* triclinic CoO5SbSr (P-1), for T = 300 K: ML-r²SCAN+U κ_lat without phonon-isotope scattering 4.9 W/m-K
* monoclinic AgNdS2 (C2): ML-r²SCAN+rVV10 average LTC at room temperature excluding isotope scattering, from r2SCAN Boltzmann transport calculations 1.10 W/m-K
* Mg2Ge3O8 (C2/m), at 300 K: ML-DFT-r2SCAN κ_lat without phonon-isotope scattering 18.5 W/m-K
* trigonal AsCaO6Ta (P-31c), for T = 300 K: ML-DFT-r2SCAN κ_lat without phonon-isotope scattering 6.2 W/m-K